Surrogate-model predictions

monoclinic HfO2 [P21/c], 1NN complex of the Mo-on-Hf substitution with a single S atom replacing O by ML-HSE06 → fixed-charge binding energy for Mo_Hf(-3) + S_O(-1) → Mo_Hf–S_O(-4) 1.21 eV